These calculated values have been blurred a little, so none is exact

Compound; Symmetry; System; Functional; Remark; Result
monoclinic HfO2; -; complex of Ca substituting for Hf and a single Y atom replacing Hf at nearest-neighbour separation; approximate HSE06; "the host may rearrange around Ca_Hf–Y_Hf(-1); the host may rearrange around Ca_Hf(0)"; binding energy of the complex formed via Ca_Hf(0) + Y_Hf(-1) → Ca_Hf–Y_Hf(-1) 0.78 eV
bixbyite Sc2O3; -; F at an O site paired with a Mg_Sc substitution; approximate HSE06; -; defect-pair binding energy for F_O(+1) + Mg_Sc(-1) → F_O–Mg_Sc(0) 0.49 eV
zinc-blende GaSb; -; Ga on the Sb sublattice and the Zn-on-Ga substitution on neighbouring sites; approximate HSE06; Ga_Sb(0) may not be converged; neutral binding energy 0.1 eV
α-Al2O3; -; Ge on Al's site next to Y on Al's site; approximate HSE06; -; association energy for Ge_Al(-1) + Y_Al(0) → Ge_Al–Y_Al(-1) 0.03 eV
Si-I; -; interstitial O adjacent to a single Sn atom replacing Si; approximate HSE06; -; binding energy (positive if they attract) (between neutral defects) 0.16 eV
2H-MoS2; P63/mmc; Re on Mo's site next to a vacancy of S; approximate HSE06; the donor level of Re_Mo is probably too deep; fixed-charge binding energy (q = -1) 1.27 eV
wurtzite GaN; -; Sc_Ga substitutional defect next to the As_N substitutional defect; approximate HSE06; -; complex binding energy, As_N(+1) + Sc_Ga(0) → As_N–Sc_Ga(+1) 0.5 eV
cubic CdTe; -; complex of a Na_Cd substitution and substitutional P on the Te sublattice; approximate HSE06; -; energy released by the reaction Na_Cd(-1) + P_Te(-1) + h⁺ → Na_Cd–P_Te(-1) 0.63 eV